* MgIn2GeO6 (No. 146): ML-r2SCAN meta-GGA static dielectric constant 12